Learned estimates of DFT results (not calculations)

When the Al_Cu–Cu_Al double antisite in Zr3Cu2Al7 in No. 141 (charge: 0) is calculated with ML-DFT-r2SCAN, the site-exchange energy for two neighboring atoms is 0.78 eV.

When Ni and S on each other's sites in RaNiS2 in Cmcm (charge: 0) is calculated with ML-r²SCAN+rVV10, the site-exchange energy for two neighboring atoms is 3.61 eV.

We ran ML-DFT-r2SCAN on Ta and Mo on each other's sites in TaMo4C in P4/nmm (charge: 0) and found that its site-exchange energy for two neighboring atoms is -0.06 eV.

We ran ML-DFT-r2SCAN on the B_Ta–Ta_B double antisite in Ta4B3 in No. 141 (charge: 0) and found that its site-exchange energy for two neighboring atoms is 9.97 eV.

We ran ML-DFT-r2SCAN on the Pd_Ta–Ta_Pd double antisite in TaPd15 in No. 65 (charge: 0) and found that its site-exchange energy for two neighboring atoms is 0.75 eV.

We ran ML-DFT-r2SCAN on the Al_O–O_Al double antisite in AlP2O6F in No. 15 (charge: 0) and found that its site-exchange energy for two neighboring atoms is 10.99 eV.

We ran ML-DFT-r2SCAN on Sb and Pd on each other's sites in Pd2Sb3 in Pnma (charge: 0) and found that its site-exchange energy for two neighboring atoms is 2.20 eV.

When the Ga_Ti–Ti_Ga double antisite in Ga3TiO4 in No. 221 (charge: 0) is calculated with ML-DFT-r2SCAN, the site-exchange energy for two neighboring atoms is 0.11 eV.